{"formula": "non-crystalline As₁₆Ge₂₂Mg₁₄Se₄₈", "xc": "ML-HSE06", "remark": "a learned potential made the glass", "estimated gap without tail states [eV]": 2.27}
{"formula": "Bi₈Ge₇HgSe₂₀", "sg": "P3m1", "xc": "ML-r2SCAN+rVV10", "shear modulus [GPa]": 19.1}
{"formula": "amorphous Sn54Ga31In15 oxide", "xc": "ML-r2SCAN+rVV10", "remark": "a learned potential made the glass", "formation energy [eV/atom]": -1.82}
{"formula": "Mo₃Y gate on Al₂O₃", "xc": "ML-r2SCAN", "remark": "a learned potential made the glass; this method failed a lab check", "effective work function [eV]": 3.48}